About these data: all values are estimated by a machine-learned model of the named method and are neither calculated nor measured. Some random noise has been added.

ML-predicted r2SCAN predicts the segregation energy for interstitial Ag at the plane of contact between ScRh3 and SiGe(001) (remark: an idealized interface) to be about -2.3 eV.
For reference, the ML-predicted r2SCAN segregation energy (negative when the best interface site is more stable than a site inside the semiconductor) for the Li_i defect where CaGe meets Ge(001) (remark: an idealized interface) is -0.49 eV.
The ML-predicted HSE06 value of the neutral-pair binding energy for a pair of adjacent defects in SiGe, ordered as zinc blende (the real alloy is random) comprising the Sn_Si substitutional defect and an extra Mn atom between lattice sites is 0.6 eV.
According to ML-predicted HSE06, the complex binding energy (sum of the two neutral formation energies minus that of the neutral pair) for one Zn atom in place of a host Si atom in the first coordination shell of a single Re atom replacing Si in SiGe equals 0.6 eV.
Evaluating the relaxed work of separation (impurity left on the energetically preferred surface) for the Cd(0001)/zinc blende-type SiC(110) interface with F impurities at 3.7e14 cm⁻² (remark: this method failed its lab check) with ML-predicted r2SCAN+rVV10 gives 1.5 J/m2.
ML-predicted r2SCAN+rVV10 puts the relaxed separation work for a layer of Co(0001) on a substrate of ZrO2(-111) (baddeleyite structure) with Cr at 2/3 monolayer coverage sandwiched between them (remark: this method failed a lab check: a work of adhesion's change between two substrates) at 1.9 J/m2.
Modelling Zn on Ge(001) with the C-on-Ge substitution at the interface (remark: an idealized interface) with ML-predicted r2SCAN, one finds that the bulk-to-interface transfer energy (dopant energy at the best interface site minus that in the semiconductor) is -0.5 eV.
The ML-predicted r2SCAN result for the work of separation (relaxed separated slabs minus the joined interface, per unit area, with the impurity on its preferred side) of the Au(001)-on-SiO2(110) (rutile structure) interface carrying H at 0.42 monolayer coverage (remark: not checked against measurements) is 0.0 J/m².
For the Li_i defect paired with Mg on a host lattice site at nearest-neighbour distance in silicon, the ML-predicted HSE06 defect binding energy (pair and separate parts all uncharged, positive means bound) is 1.6 eV.
Method: ML-predicted r2SCAN; property: work of separation (relaxed, with the impurity staying on whichever surface gives the lower energy); structure: a film of Na(110) on SnO(001) (litharge structure) with 7.8e14 atoms/cm² of Si at the interface (remark: not checked against measurements); value: 0.1 J/m2.
The table lists the ML-predicted HSE06 binding energy (drop in energy from two distant neutral defects to one neutral pair) for a complex of the Li_i defect and Fe at a site normally held by Si at nearest-neighbour separation in silicon as 1.5 eV.
Going by ML-predicted HSE06, the binding energy (drop in energy from two distant neutral defects to one neutral pair) for a defect pair in SiGe (F-43m) with the S_i defect next to Cu substituting for Ge should be about 0.8 eV.
System: the 1NN complex of the Bi_Ge substitutional defect with Sc occupying one Ge site in SiGe, ordered as zinc blende (the real alloy is random); functional: ML-predicted HSE06; pair binding energy (neutral charge states, negative if unbound): about 1.3 eV.
Using ML-predicted HSE06, we find that the defect-defect binding energy for Y on the Ge sublattice and a single Hf atom replacing Ge side by side in germanium (remark: all defects neutral) is about 2.5 eV.
Based on ML-predicted HSE06, the incremental interstitial binding energy for the Zr_i defect trapped by a vacant site bordered by two S in substitutional positions in silicon (remark: all defects neutral) is estimated at 2.6 eV.
Based on ML-predicted r2SCAN, the relaxed film-substrate work of separation for Cr(110) bonded to TaN-ended TaN(11-21) (ε-TaN structure) with 1.4e14 Zr atoms per square centimetre in between (remark: not checked against measurements) is estimated at 3.6 J/m².
Within the ML-predicted HSE06 approximation, the defect-pair binding energy (all species neutral, positive for attraction) for Fe on the Ge sublattice with the vanadium interstitial as its nearest neighbour in germanium takes the value 2.4 eV.
The ML-predicted HSE06 defect-pair binding energy (all species neutral, positive for attraction) for the 1NN complex of a single Si vacancy with Ta substituting for Ge in SiGe, ordered as zinc blende (the real alloy is random) is 2.6 eV.
